ML estimates for known or invented materials:

We ran ML-r²SCAN+rVV10 on I4/m Nb5Se4(100) on Pm-3m TbZn(110) (remark: this method failed a lab check) and found that its work of separation W_sep is 1.37 J/m2.
We ran ML-r²SCAN+rVV10 on MoSe2 (0001) grown on Gd3NbO7 (010) (remark: this method failed a lab check) and found that its work of separation W_sep is 0.37 J/m2.
We ran ML-r²SCAN+rVV10 on rhombohedral MoS2 (0001) grown on TiSe (10-10) (remark: this method failed a lab check) and found that its work of separation W_sep is 0.38 J/m2.
When Pm-3m YPt3(100) on P21/m MoTe2(001) is calculated with ML-r²SCAN+rVV10 (remark: this method failed a lab check), the work of separation W_sep is 1.66 J/m2.